Estimates, from a fitted model

# ML-estimated band gap [eV]; ML-estimated elastic modulus [GPa]; ML-estimated bulk modulus [GPa]; ML-estimated thermal conductivity [W/(m K)]
RbCdAsO3 (C2/c, monoclinic): 3.47, 51, 42.1, 1.15
CrSe3: 0.51, 60, 39.7, 2.48
Na0.94Ag0.06CoO2.06: 1.51, 200, 141, 8.4
CeC3O5: 3.37, 46, 38.6, 2.93
Al3Se4: 2.98, 51, 37.4, 2.00
Cs3Y3MnI2O12: 2.74, 67, 55, 1.03
Te2As2O9: 3.93, 79, 47.9, 3.07
PdCrTaO6: 1.14, 160, 144, 6.2